Approximate values from a learned model for known or invented materials

Calculations on SmPtGe [#194] with ML-DFT (r2SCAN) yield a plasma frequency of 4.85 eV.
Calculations on the (001) surface of Sr5Ge2N6 [C2/m] with ML-DFT (r2SCAN) yield a surface energy of 0.85 J/m2.
With ML-r2SCAN+rVV10 with HSE06 band edges, we obtain for I4<sub>1</sub>/a BaAu<sub>2</sub>O<sub>4</sub>(112) with an Ia-3 Dy<sub>2</sub>O<sub>3</sub>(110) overlayer (remark: 4f levels left out) a valence offset (film less substrate) of -0.55 eV.
With ML-r2SCAN on a learned potential's paths, we obtain for Ni hopping between interstitial positions in AgNiS<sub>4</sub> [#13] (path: the easiest) a migration barrier of 0.62 eV.